Estimates, from a fitted model

For each compound: ML-estimated Debye temperature [K]; ML-estimated bulk modulus B [GPa]; ML-estimated volume per atom [Å³/atom]; ML-estimated formation enthalpy [eV/atom]
CGaGdRe₂ | 285, 180, 15.88, -0.36
CsSc4BiO14 | 396, 90, 13.88, -2.3
CCeGa₂Rh₂ (I4/mmm, No. 139) | 303, 140, 15.60, -0.71
NdAuSi3 | 356, 110, 18.65, -0.54
BaAgGa | 166, 40, 28.5, -0.37
SrAsTe | 210, 38, 30.3, -1.2
Te₀.₇Ni₀.₃ | 216, 54, 23.1, -0.20
TeZr₂ | 270, 100, 22.8, -0.8
Cu₀.₀₄₉₅Ag₀.₀₀₀₅ZrTe₃ | 185, 40, 28.9, -0.8
Ag₂SSi | 212, 63, 19.04, -0.20
Ni₀.₉₄Co₀.₀₆S₂ | 419, 90, 15.50, -0.43
Ni₂SiTa | 287, 220, 12.56, -0.54